Summary
PbK$_{2}$C$_{4}$S$_{4}$
ML-estimated linear thermal expansion coefficient: 25.4 ×10⁻⁶ K⁻¹
S4AsRh is associated with an ML-estimated elastic constant C12 of 10.2 GPa.
Ag2ZnGe (ML-estimated work function: 4.1 eV)
Students should remember that Y2AlN3 has an ML-estimated shear modulus of 84 GPa.
For EuMg2Si2, the room-temperature ML-estimated lattice thermal conductivity is 5.0 W/(m K).
Regarding CoSnO3, its ML-estimated enthalpy of formation is -1.59 eV/atom.
PdMnCuAu (ML-estimated polycrystalline bulk modulus: 117 GPa)
The ML-estimated band gap associated with CsNdTe4 is 1.17 eV.
Fe$_{0.2}$Si$_{0.8}$ — ML-estimated elastic constant c11: 253 GPa
ML-estimated thermal conductivity (Al2Pd): 547 W/(m K)
Bear in mind that sodium scandium selenide (Na₃ScSe₃) has an ML-estimated melting temperature of 1191 kelvins.
This thesis concerns tetragonal Ce$_{0.96}$Pr$_{0.04}$As$_{2}$Rh$_{2}$ [No. 129], which has an ML-estimated electrical resistivity of 73 μΩ·cm.